These calculated values have been blurred a little, so none is exact

wurtzite AlN (P63mc), C on N's site next to Ge on Al's site; approximate HSE06; charge-state transition level (0/+1) referenced to the VBM: 0.48 eV
zircon-type hafnium(IV) silicate, complex formed by a La atom occupying a Hf lattice site and an interstitial H atom; approximate HSE06; charge-state transition level (0/+1) referenced to the VBM: 0.06 eV
alpha-aluminium oxide, complex formed by a Ca atom occupying an Al lattice site and an O monovacancy; approximate HSE06; charge-state transition level (−1/0) referenced to the VBM: 4.37 eV
monoclinic HfO2 (P21/c), N on O's site next to a vacancy of O; approximate HSE06; charge-state transition level (+3/+4) referenced to the VBM: 1.26 eV
h-boron nitride, B monovacancy; approximate HSE06 (remark: v_B can rearrange into a lower defect); charge-state transition level (−2/−1) referenced to the VBM: 4.38 eV
β-gallia (C2/m), complex formed by a Fe atom occupying a Ga lattice site and an interstitial H atom; approximate HSE06; charge-state transition level (+1/+2) referenced to the VBM: 0.1 eV
anatase titanium(IV) oxide (I4$_1$/amd), complex formed by an Y atom occupying a Ti lattice site and an interstitial H atom; approximate HSE06; charge-state transition level (0/+1) referenced to the VBM: 0.93 eV
diamond cubic elemental silicon, complex formed by a Pt substitutional and a S substitutional; approximate HSE06; charge-state transition level (−2/0) referenced to the VBM: 1.34 eV
monoclinic ZrO2 (P21/c), C on O's site next to Ca on Zr's site; approximate HSE06; charge-state transition level (−2/−1) referenced to the VBM: 3.48 eV
hexagonal gallium mononitride, complex formed by a C atom occupying a Ga lattice site and a F atom occupying a N lattice site; approximate HSE06; charge-state transition level (+2/+3) referenced to the VBM: 2.18 eV
rutile germanium oxide, complex formed by a N atom occupying an O lattice site and a N atom occupying an O lattice site; approximate HSE06 (remark: the host may rearrange around N_O–N_O(+4)); charge-state transition level (+3/+4) referenced to the VBM: 0.85 eV
2H-molybdenum(IV) sulfide (P6$_3$/mmc), complex formed by an O atom occupying a S lattice site and a Mo monovacancy; approximate HSE06; charge-state transition level (−1/0) referenced to the VBM: 0.67 eV
HfZrO4 (Pc), C on O's site next to Y on Zr's site, an ordered alloy; approximate HSE06; charge-state transition level (−1/+1) referenced to the VBM: 2.64 eV
4H-carborundum (P6$_3$mc), complex formed by a Ga atom occupying a Si lattice site and a Si monovacancy; approximate HSE06 (remark: Ga_Si–v_Si(0) can rearrange into a lower defect; Ga_Si–v_Si(-1) can rearrange into a lower defect; Ga_Si–v_Si can rearrange into a lower defect); charge-state transition level (−1/0) referenced to the VBM: 0.9 eV